Calculated results with some random noise added

1. ferroelectric orthorhombic hafnium oxide, defect pair of hafnium-site zirconium and hafnium-site tantalum (ZrHf–TaHf): approximate HSE06 hybrid DFT ε(-3/-1) − E_v 5.11 eV
2. α-quartz SiO2 (P3221), B on Si's site next to F on O's site: approximate HSE06 hybrid DFT (remark: B_Si–F_O(-2) has rearranged away from the named sites) ε(-2/0) − E_v 7.27 eV
3. tetragonal rutile tin dioxide, defect pair of an oxygen monovacancy and tin-site indium (VO–InSn): approximate HSE06 hybrid DFT (remark: at or just beyond a band edge in HSE06) ε(-1/+1) − E_v 2.75 eV
4. diamond (carbon), beryllium substitutional (BeC): approximate HSE06 hybrid DFT ε(0/+1) − E_v 0.05 eV
5. 4H-silicon carbide, defect pair of carbon-site oxygen and a carbon-on-silicon antisite (OC–CSi): approximate HSE06 hybrid DFT ε(0/+1) − E_v 2.64 eV
6. Si (silicon), defect pair of a chromium interstitial defect and a gold substitutional (Cr_i–Au_Si): approximate HSE06 hybrid DFT ε(0/+1) − E_v 0.29 eV
7. cubic scandium oxide (Ia-3, no. 206), defect pair of an oxygen monovacancy and scandium-site silicon (VO–SiSc): approximate HSE06 hybrid DFT ε(+2/+3) − E_v 4.06 eV
8. beta-silicon nitride, defect pair of an oxygen interstitial defect and silicon-site magnesium (O_i–Mg_Si): approximate HSE06 hybrid DFT (remark: Mg_Si–O_i(0) can rearrange into a lower defect; Mg_Si–O_i can rearrange into a lower defect) acceptor ionization energy (-1/0) 1.32 eV
9. AlN (aluminum nitride), defect pair of an aluminum monovacancy and aluminum-site yttrium (VAl–YAl): approximate HSE06 hybrid DFT (remark: Y_Al–v_Al can rearrange into a lower defect) ε(-2/-1) − E_v 2.31 eV
10. θ-Al2O3 (C2/m), Hf on Al's site next to Hf on Al's site: approximate HSE06 hybrid DFT (remark: the host may rearrange around Hf_Al–Hf_Al(-1)) acceptor ionization energy (-1/0) 5.41 eV
11. baddeleyite (zirconia), defect pair of zirconium-site titanium and zirconium-site scandium (TiZr–ScZr): approximate HSE06 hybrid DFT ε(-2/-1) − E_v 3.89 eV
12. monoclinic HfZrO4 (HZO) (Pc, no. 7), defect pair of hafnium-site lanthanum and hafnium-site gallium (LaHf–GaHf), alloy in an ordered configuration: approximate HSE06 hybrid DFT (remark: the host may rearrange around Ga_Hf–La_Hf(0)) ε(-2/0) − E_v 1.42 eV